- RbCr5Se8 (C2/m): ML-r2SCAN and HSE06 frequency of the strongest IR mode 252 cm⁻¹
- ZrNiSb (Pnma): ML-r2SCAN elastic constant C44 64.8 GPa
- Pt5Zn4Al (P-1): ML-r2SCAN DOS at the Fermi level (SOC included) 0.215 per eV per atom
- Cd₃As₂Ga (P4/mmm): ML-r2SCAN interband ε_2 at 1.25 eV 11.6
- FeAlTeO₆ (P4₂nm): ML-HSE06 refr. index 2.05
- Ba₂VS₃ (P2₁/m): ML-r2SCAN+rVV10 Poisson's ratio (μ) 0.276
- NbRhPt (Cmcm): ML-r2SCAN average interband dielectric loss factor ε″ over the 800–2500 nm band 43.2
- AgPaAsO₆ (P3̄m1): ML-r2SCAN vibrational free energy at 100 K 61.6 meV/atom
- SSrNi2Al4 (R-3m): ML-r2SCAN cohesive energy (E_coh) 4.24 eV atom⁻¹
- Ba₇Zr(BO₃)₆ (R3̄): ML-r2SCAN birefringence Δn 0.023
- Ag₆GaSb (P4/mmm): ML-r2SCAN T_Debye 188 K
- RbNaMg₂Bi₂ (P4mm): ML-r2SCAN+rVV10 shifted to the HSE06 gap direct absorption onset at α = 1 μm⁻¹ 0.78 eV
- Cs₈K₁₂Cd₅Cl₃₀ (R3̄c): ML-HSE06 normal-incidence reflectance below the band gap 0.0523
- CaMg₅Au₂ (Immm): ML-r2SCAN interband ε_2 at 0.75 eV 48.4
- NiV₂F₁₂ (P1̄): ML-r2SCAN+U shifted to the HSE06 gap 589 nm absorption coefficient due to k-conserving transitions 0.0 per μm
- Tl₃LaY₂Se₆ (P1̄): ML-HSE06 predicted direct gap E_g^dir 2.37 eV